According to ML-HSE06 + spin-orbit coupling, the InP/Al0.5In0.5As heterojunction on In0.25Al0.75As(001) (remark: this method failed a lab check) has a hole barrier from the first layer into the second of -0.18 eV. According to ML-HSE06 + spin-orbit coupling, the In0.0625Al0.875Ga0.0625N/Ga0.25Al0.75N heterojunction on Al0.5Ga0.5N(0001) (remark: this method failed a lab check) has an electron barrier from the first layer into the second of 0.06 eV. According to ML-r2SCAN, the (001) surface of TeSeO4 (P42/n) has an ionization energy of 7.34 eV. According to ML-r²SCAN+rVV10, TiIr3 (110) (Pm-3m) grown on Ba2ZnN2 (110) (I4/mmm), lattice match 2 (remark: this method failed a lab check) has a work of separation of 2.47 J/m². At the ML model of a dielectric-dependent hybrid + spin-orbit coupling level, the BiSc0.5Al0.5O3/KSb0.75Nb0.25O3 heterojunction on Y0.5Bi0.5ScO3(001) (remark: this method failed a lab check) shows a hole barrier from the first layer into the second of 1.07 eV. At the ML-r²SCAN+rVV10 level, SiZnLaOx glass (Si:Zn:La = 46:41:13) (remark: a learned potential made the glass) shows a formation energy of -2.66 eV/atom. According to ML-r²SCAN+rVV10 with HSE06 band edges, Ti2AlC (0001) (P6_3/mmc) on top of Si2CN4 (100) (Aea2) (remark: this method failed a lab check) has an electron barrier of 2.55 eV. At the ML-HSE06 + spin-orbit coupling level, In0.25Al0.75N/AlN on Al0.8125Ga0.1875N(0001) (remark: this method failed a lab check) shows an electron barrier from the first layer into the second of 1.45 eV.